Estimated by a model fitted to DFT

L12 NbRh$_3$(100) on a tetragonal Ba$_2$SnO$_4$(001) substrate by ML-estimated r2SCAN+rVV10 (remark: this method failed a lab check: work of separation) → work of separation 1.3 J/m²
cubic CoSi$_2$(111) on a tetragonal Mn$_2$Au(103) substrate by ML-estimated r2SCAN+rVV10 → work of separation 2.8 J/m²
orthorhombic Ir$_3$Si$_4$(100) on an orthorhombic AlInN$_2$(100) [wurtzite (11-20)] substrate by ML-estimated r2SCAN+rVV10 (remark: this method failed a lab check: work of separation) → work of separation 2.9 J/m²
F-43m ZnSe(110) on P4/nmm BaHfN2(001) by ML-estimated r2SCAN+rVV10 → work of separation 0.6 J/m²
Im-3m W(100) on P42/mnm CrO2(101) by ML-estimated r2SCAN+rVV10 → work of separation 3.8 J/m²
orthorhombic ScSi(010) on a zircon-type ZrSiO$_4$(100) substrate by ML-estimated r2SCAN+rVV10 (remark: this method failed a lab check: work of separation) → work of separation 1 J/m²
P63/mmc Ti3Al(10-10) on Fdd2 PtF4(010) by ML-estimated r2SCAN+rVV10 (remark: this method failed a lab check: work of separation) → work of separation 7.1 J/m²
tetragonal Co$_2$B(101) on a Pu2C3-type Y$_2$C$_3$(110) substrate by ML-estimated r2SCAN+rVV10 → work of separation 2.9 J/m²